# Values estimated by a neural network for possibly hypothetical materials (not first-principles results)

Calculations on monolayer MoS2 on Sb(0001) with ML-r2SCAN+rVV10 yield an unrelaxed separation energy per unit area of 0.26 J/m2.
With an ML model of the study of adsorption in HSE06 (starting from r2SCAN's structures), we obtain for the (112) surface of Ca2Pd2Zr2P3 (I-4m2) a ΔE_ads(OH) at the HSE06 level of -1.94 eV.
Calculations on O_F in scheelite-type SrZnF4 with ML-r2SCAN with HSE06 band edges (remark: further charges may be stable) yield a (0/−) charge transition level above the VBM of 3.63 eV.
With ML-r2SCAN with HSE06 band edges, we obtain for Al_i in Sr3AlN3 (P21/c) (in the growth limit that most favours this defect) (remark: further charges may be stable) a defect formation enthalpy with the Fermi energy at midgap of 3.47 eV.
Calculations on Cu(111) on BaO(110) (rock salt structure) with ML-r2SCAN+rVV10 with HSE06 band edges yield an n-type Schottky barrier of 0.96 eV.
With ML-HSE, we obtain for Cu on O's site in Tl2CaO2 (P21) (remark: further charges may be stable) a (0/−) charge transition level above the VBM of 1.51 eV.
Calculations on paired Ge-on-W and W-on-Ge antisites in Ge2WO5 (P21/c) (charge: 0) with ML-r²SCAN yield a ΔE for site exchange of a nearby atom pair of 2.00 eV.
With ML-r2SCAN+rVV10 with HSE06 band edges, we obtain for the W(110)/ML GaSe contact (remark: this method failed a lab check) an n-type Schottky barrier of 1.14 eV.